Machine-learning estimates, not calculations

1. cubic CuAu3(110)/hexagonal TlInS2(10-12): ML-predicted r2SCAN+rVV10 (remark: this method failed a lab check: work of separation) separation work 1.3 J/m²
2. I4/m Ba2CaWO6(110) on I-42d MgGeP2(001): ML-predicted r2SCAN+rVV10 separation work 1.44 J/m²
3. orthorhombic Fe3Al2Si4(010)/tetragonal NbAs(001): ML-predicted r2SCAN+rVV10 separation work 4.52 J/m²
4. tetragonal CuInSe2(101)/cubic K3AuO(110): ML-predicted r2SCAN+rVV10 separation work 0.45 J/m²
5. Pm-3m SmRh(111) on Pm-3m PrCd(111): ML-predicted r2SCAN+rVV10 separation work 2.8 J/m²
6. cubic PtIn2(110)/cubic Ir(100): ML-predicted r2SCAN+rVV10 separation work 3.58 J/m²
7. film of AgMg(110) on tetragonal zirconia-type HfO2(001): ML-predicted r2SCAN+rVV10 (remark: this method failed a lab check: a work of adhesion's change between two substrates) ideal work of separation (W_sep) 1.05 J/m²
8. cubic Mo3Si(110)/cubic CeO2(110): ML-predicted r2SCAN+rVV10 (remark: this method failed a lab check: work of separation) separation work 2.89 J/m²
9. tetragonal Sr2TiO4(001)/trigonal Sm2O2Se(01-11): ML-predicted r2SCAN+rVV10 separation work 0.9 J/m²
10. cubic Nb3Sn(110)/rhombohedral B(01-12): ML-predicted r2SCAN+rVV10 (remark: this method failed a lab check: work of separation) separation work 4.48 J/m²
11. C2/m Gd3BiO3(20-1) on Cmcm BaCu4S3(010): ML-predicted r2SCAN+rVV10 separation work 1.42 J/m²
12. cubic ThRh3(111)/cubic Pd3Sn(111): ML-predicted r2SCAN+rVV10 separation work 3.61 J/m²
13. tetragonal TiSb2(110)/tetragonal InPS4(100): ML-predicted r2SCAN+rVV10 (remark: this method failed a lab check: work of separation) separation work 1.16 J/m²
14. film of Hf(0001) on Sr-terminated SrHfO3(101): ML-predicted r2SCAN+rVV10 (remark: this method failed a lab check: a work of adhesion's change between two substrates) ideal work of separation (W_sep) 1.4 J/m²
15. film of La(001) on LiCl(110): ML-predicted r2SCAN+rVV10 (remark: this method failed a lab check: a work of adhesion's change between two substrates) ideal work of separation (W_sep) 0.46 J/m²
16. P63/mmc AuSn(0001) on R-3m YOF(0001): ML-predicted r2SCAN+rVV10 (remark: this method failed a lab check: work of separation) separation work 0.02 J/m²